Surrogate-model predictions.

[ML-r2SCAN] C solute in Al at 500 K: Gibbs free energy of grain boundary segregation = -0.49 eV
[ML-r2SCAN] Hg in Mo at 850 K: Gibbs free energy of grain boundary segregation = -1.24 eV
[ML-r2SCAN] Hf solute in Cu at 450 K: Gibbs free energy of grain boundary segregation = -0.87 eV
[ML-r2SCAN] Mn solute in Ir at 600 K: Gibbs free energy of grain boundary segregation = -0.16 eV
[ML-r2SCAN] K solute in Pt at 550 K: Gibbs free energy of grain boundary segregation = -1.32 eV
[ML-r2SCAN] B solute in W at 750 K: Gibbs free energy of grain boundary segregation = -3.41 eV
[ML-r2SCAN] Ti in Cu at 400 K: Gibbs free energy of grain boundary segregation = -0.48 eV
[ML-r2SCAN] Sr solute in Ti at 900 K: Gibbs free energy of grain boundary segregation = -0.46 eV
[ML-r2SCAN] I solute in Cu at 750 K: Gibbs free energy of grain boundary segregation = -1.27 eV
[ML-r2SCAN] Br solute in Pd at 600 K: Gibbs free energy of grain boundary segregation = -0.77 eV
[ML-r2SCAN] Ba solute in Al at 700 K: Gibbs free energy of grain boundary segregation = -2.22 eV
[ML-r2SCAN] Hf in Cu at 800 K: Gibbs free energy of grain boundary segregation = -0.83 eV
[ML-r2SCAN] F solute in Co at 500 K: Gibbs free energy of grain boundary segregation = -1.31 eV
[ML-r2SCAN] Al in Au at 500 K: Gibbs free energy of grain boundary segregation = -0.29 eV
[ML-r2SCAN] Sr solute in Ni at 600 K: Gibbs free energy of grain boundary segregation = -2.19 eV
[ML-r2SCAN] C in Rh at 800 K: Gibbs free energy of grain boundary segregation = -0.73 eV